Estimates for ideal, clean interfaces

- cubic AuZn (110)/cubic SrPd2 (100) interface: surrogate r²SCAN+rVV10 work of separation 2.56 J/m²
- cubic VH2 (111)/hexagonal BeO (0001)B interface: surrogate r²SCAN+rVV10 (remark: this method failed a lab check: work of separation) work of separation 0.79 J/m²
- Cd (0001) deposited on TaN-terminated TaN (10−11) (tungsten carbide type): surrogate r²SCAN+rVV10 (remark: this method has passed no lab check, and failed one on pairs that react) work of separation 1.7 J/m²
- cubic CoSi2 (110)/cubic ZrMo2 (111) interface: surrogate r²SCAN+rVV10 work of separation 4.6 J/m²
- rhombohedral MgCN2 (01-12)/orthorhombic CdP2 (010) interface: surrogate r²SCAN+rVV10 work of separation 0.35 J/m²
- cubic PtP2 (110)/hexagonal WSe2 (0001) interface: surrogate r²SCAN+rVV10 work of separation 0.35 J/m²
- hexagonal Ti2GaC (0001)/rhombohedral AgScO2 (01-12) interface: surrogate r²SCAN+rVV10 (remark: this method failed a lab check: work of separation) work of separation 3.46 J/m²
- Al (001) deposited on molybdenum disilicide-structured MoSi2 (110): surrogate r²SCAN+rVV10 (remark: this method has passed no lab check, and failed one on pairs that react) work of separation 2.57 J/m²